Estimated by a model fitted to DFT

Cs(100)/BiOI(001) junction | ML-estimated r2SCAN+rVV10 (remark: this method failed a lab check: work of separation) | work of separation: 0.68 J/m²